A fitted model's guesses:

monoclinic SrY2Si2Se8 (space group Cc, no. 9) by ML-r2SCAN → bulk over shear modulus 2.82
CaPd (space group P63/mmc) by ML-r2SCAN → bulk over shear modulus 2.50
hexagonal Ta4BiC2P (space group P-6m2, no. 187) by ML-r2SCAN → bulk over shear modulus 2.00
tetragonal Mo2NbIn (space group P4/mmm, no. 123) by ML-r2SCAN → bulk over shear modulus 2.14
cubic Ta3CoGa2C (space group Fd-3m, no. 227) by ML-r2SCAN → bulk over shear modulus 1.54
La3SmZn2Se8 (space group P1) by ML-r2SCAN → bulk over shear modulus 2.12
orthorhombic Mo3Sc5 (space group Pma2, no. 28) by ML-r2SCAN → bulk over shear modulus 2.20
orthorhombic Y2Pd5Ga3 (space group Cmc21, no. 36) by ML-r2SCAN → bulk over shear modulus 3.30
orthorhombic Cs2MoSe4 (space group Pnma, no. 62) by ML-r2SCAN+rVV10 → bulk over shear modulus 1.84
tetragonal Hf5MnSn2 (space group I4/mcm, no. 140) by ML-r2SCAN → bulk over shear modulus 1.95
tetragonal Ru4Al3C2 (space group P4/mmm, no. 123) by ML-r2SCAN → bulk over shear modulus 1.95
orthorhombic SrYFe6 (space group Amm2, no. 38) by ML-r2SCAN → bulk over shear modulus 2.05